Rough figures, taken from calculations and perturbed at random

{"compound": "baddeleyite-type HfO2", "system": "Sn_Hf substitution beside La at a Hf site", "method": "approximate HSE06", "transition level for -1/-3 relative to the VBM [eV]": 5.1}
{"compound": "SiC", "system": "+2 state of interstitially diffusing Zn, 3C", "method": "approximate r2SCAN", "migration barrier (in all three dimensions) [eV]": 2.19}
{"compound": "wurtzite GaN", "system": "C on N's site next to In on Ga's site", "method": "approximate HSE06", "binding energy (positive if they attract) (C_N(-1) + In_Ga(0) → C_N–In_Ga(-1)) [eV]": -0.07}
{"compound": "wurtzite AlN", "space_group": "P63mc", "system": "single Ge atom replacing Al with Mg at a site normally held by Al as its nearest neighbour", "method": "approximate HSE06", "energy lowering upon pairing, Ge_Al(-1) + Mg_Al(-1) → Ge_Al–Mg_Al(-2) [eV]": -0.42}
{"compound": "c-Si", "system": "Ga on Si's site next to interstitial Cr", "method": "approximate HSE06", "energy released by the reaction Ga_Si(-1) + Cr_i(+1) → Ga_Si–Cr_i(0) [eV]": 0.58}
{"compound": "monoclinic ZrO2", "system": "aluminum atom occupying a zirconium site next to fluorine replacing an oxygen atom", "method": "approximate HSE06", "pair binding energy at total charge +1 [eV]": 0.39}
{"compound": "Hf0.5Zr0.5O2 in hafnia's polar orthorhombic form, with Hf and Zr in alternate (001) planes", "system": "substitutional N on the O sublattice next to Ta on the Hf site", "method": "approximate HSE06", "complex binding energy for total charge +2 [eV]": -0.45}
{"compound": "α-Al2O3", "system": "nearest-neighbor pair of a vacancy on the oxygen site and germanium in place of one aluminum atom", "method": "approximate HSE06", "remark": "Ge_Al–v_O can rearrange into a lower defect", "stabilization energy of the pair in Ge_Al(+1) + v_O(0) → Ge_Al–v_O(+1) [eV]": 1.83}
{"compound": "hexagonal La2O3", "system": "extra O atom between lattice sites immediately neighbouring F substituting for O", "method": "approximate HSE06", "remark": "F_O–O_i(-1) has rearranged away from the named sites", "complex binding energy with E_F at mid-gap [eV]": 1.4}